All values below are estimates from a machine-learned model of what the named method would give, not calculations or measurements. Some random noise has been added.

In ML-HSE06, the neutral-interstitial binding energy associated with the defect in silicon made by adding a single Nb interstitial to the BeV cluster is 2.98 eV.
The table lists the ML-HSE06 pair binding energy (neutral charge states, negative if unbound) for silicon containing F at a site normally held by Si and the Zr_i defect as nearest neighbours as 3.15 eV.
For the binding energy (drop in energy from two distant neutral defects to one neutral pair) for the Ru-on-Ge substitution and one Al atom in an interstitial position in adjacent positions in the SiGe, ordered as zinc blende (the real alloy is random) lattice, the ML-HSE06 value is 2.5 eV.
In the case of Bi occupying one Si site with a single Hf interstitial as its nearest neighbour in SiGe, the binding energy (separated minus paired, all defects neutral) from ML-HSE06 is about 0.30 eV.
The ML-HSE06 data give the total vacancy-dopant binding energy for a complex of one vacancy and four N on adjoining lattice sites in germanium (remark: all defects neutral) as about 7.5 eV.
ML-HSE06 | the defect in silicon made by adding one Sc atom in an interstitial position to the C4V complex (remark: all defects neutral) | incremental interstitial binding energy | about 6.0 eV
For a vacancy with one Mg on neighbouring lattice sites in silicon after capturing Al at an interstitial site, we find the ML-HSE06 attachment energy (one extra neutral interstitial joining a neutral cluster, positive if bound) to be about 4.0 eV.
If you need the interstitial binding energy (relative to the existing neutral cluster and a distant neutral interstitial, positive if bound) for an interstitial Pd atom bound to a single Al4V defect in Ge, ML-HSE06 gives 3.20 eV.
Turning to N at an interstitial site immediately neighbouring Mg occupying one Si site in SiGe, ordered as zinc blende (the real alloy is random), the ML-HSE06 binding energy (separated minus paired, all defects neutral) amounts to 1.6 eV.
The entry for the GaZn3V cluster in Si (Fd-3m) records the ML-HSE06 overall cluster binding energy (all species neutral, positive when more stable than the fully separated parts) as 6.24 eV.
This section concerns SiGe, ordered as zinc blende (the real alloy is random) containing the In-on-Si substitution and La on the Si sublattice as nearest neighbours (remark: all defects neutral), whose defect-pair binding energy in ML-HSE06 is about 0.6 eV.
For the defect binding energy (pair and separate parts all uncharged, positive means bound) for Be on the Ge sublattice paired with the Fe_Ge substitutional defect at nearest-neighbour distance in SiGe (F-43m), the ML-HSE06 value is 0.3 eV.
